Estimates, from a fitted model

# ML-estimated lattice constant a [angstroms]; ML-estimated average atomic volume [Å³]; ML-estimated bulk modulus K [GPa]; ML-estimated room-temperature thermal conductivity [W/(cm K)]
MnI₁.₉₉O₀.₀₁ (space group P-3m1, No. 164) 4.159 34.3 17.7 0.0153
GdB₀.₉₅V₀.₀₅ (space group Pm-3m, No. 221) 5.119 17.86 82 0.095
YFe₁.₉₆Cu₀.₀₄Si₂ (space group I4/mmm, No. 139) 3.871 15.31 130 0.121
LaCuZrO (space group P4/nmm, No. 129) 4.169 18.60 92 0.084
Cs2RbMnF6 (space group Fm-3m) 8.29 19.38 34.5 0.0104
Cl3FeLa3 (space group Pm-3m) 8.20 28.0 44.0 0.0108
PrInPt (space group P-62m, No. 189) 7.70 22.8 97 0.104
CeHfO₄ (space group I4₁/amd, No. 141) 5.749 12.67 198 0.065
Y₂TaO₂ (space group I4/mmm, No. 139) 3.886 15.85 145 0.106
CePS2 (space group P6222) 6.49 22.9 55 0.0197
KHgBr₃ (space group P6₃/mmc, No. 194) 7.27 33.1 16.5 0.00361
K₃VP₃FO₉ (space group P2₁3, No. 198) 10.20 15.01 44.0 0.0166
Be₃Fe₄Ge₃SO₁₂ (space group P-43n, No. 218) 8.64 12.71 124 0.0421
NaHgSb (space group P4/nmm, No. 129) 4.789 27.2 27.2 0.0077
RbTa2AlO7 (space group P4/mmm) 6.279 14.24 109 0.0205
Zn₂O₇Ru₂ (space group Fd-3m, No. 227) 9.26 10.78 195 0.055
Mg₀.₃Hg₀.₇S₁.₉₇ (space group Pa-3, No. 205) 6.75 21.2 57 0.0144
TbCu3(OLi)6Cl3 (space group P-3m1) 5.069 12.89 59 0.0286
Ni₂V₃B (space group P4₃32, No. 212) 7.42 11.16 239 0.093
DyCu₃(OH)₆Br₃ (space group P-3m1, No. 164) 6.87 12.83 40.4 0.0208
Cd₂CuAg (space group Fm-3m, No. 225) 5.884 17.20 89 1.47
EuF₃Na (space group Pm-3m, No. 221) 4.718 15.30 52 0.0237
BiZn₂.₆₄Cd₄.₃₆O₁₂ (space group Im-3, No. 204) 7.75 12.42 141 0.0273
Bi₃Ca₃.₃Gd₀.₇ (space group I-43d, No. 220) 10.03 31.7 41.3 0.0127